Machine-learning estimates for possibly hypothetical materials (not calculations).

Within ML-r2SCAN+rVV10 with HSE06 band edges, ZrNCl monolayer on a ZrSiSe electrode (remark: this method failed a lab check) is found to have a Schottky barrier to the conduction band of 0.37 eV.

Within ML-r2SCAN with HSE06's shift, amorphous S₂₁Sb₇Te₇₂ (remark: a learned potential made the glass; this method failed a lab check) is found to have an estimated Tauc band gap of 0.56 eV.

Within ML-r²SCAN, an intermetallic SmPt₂Pb(001) slab [Pmma] is found to have a WF of 3.86 eV.

Within ML-HSE06, amorphous Sb₁₇Se₁₆Si₈Te₅₉ (remark: a learned potential made the glass) is found to have an estimated band gap excluding tail states of 1.38 eV.

Within ML-r²SCAN, SrMoRhP2 [P-1] is found to have a plasma frequency ωp of 2.16 eV.

Within ML-r²SCAN, intermetallic Ba₅TiAu₂ [C2/c] is found to have a plasma frequency ωp of 1.28 eV.

Within ML-r2SCAN+rVV10, the (001) surface of Na2MnGe2Se6 [I4/mcm] is found to have an ionization potential of 5.28 eV.

Within ML-r2SCAN+rVV10 with HSE06 band edges, a LaBO₃ (101) (Pnma)/SiS₂ (010) (Ibam) junction is found to have a valence band step from the substrate to the film of 0.38 eV.

Within ML-r2SCAN+rVV10, monolayer WSi2N4 on NiAl(110) is found to have an unrelaxed interfacial cleavage energy of 0.34 J/m2.

Nb5Al3N [P63/mcm] was studied in ML-r²SCAN, where its bulk modulus B0 equals 185 GPa.

Within ML-r²SCAN, a neutral missing Ga atom (v_Ga) in intermetallic SrAu₂Ga [Pnma] (Ga-rich) is found to have an energy of formation of 1.18 eV.

amorphous Ge₁₃Se₅₀Si₃₇ was studied in ML-r2SCAN+rVV10 (remark: a learned potential made the glass), where its gravimetric density equals 3.59 g/cm^3.

amorphous As65Y35 oxide was studied in an ML model of a learned potential, where its specific mass equals 4.22 g/cm^3.

VNi₃ (101) (I4/mmm) on top of SrMg₂As₂ (10-11) (P-3m1) was studied in ML-r2SCAN+rVV10 (remark: this method failed a lab check), where its W_sep equals 2.19 J/m2.

Within ML-r2SCAN with HSE06 band edges, RuZn3 on AlN(10-10) (remark: this method failed a lab check) is found to have a Schottky barrier to the conduction band of 3.00 eV.

Within ML-r²SCAN, In₂SeS [P-6m2] is found to have a mean κ_lat at 300 K with no phonon–isotope scattering (r2SCAN phonon BTE) of 8.8 W/(m K).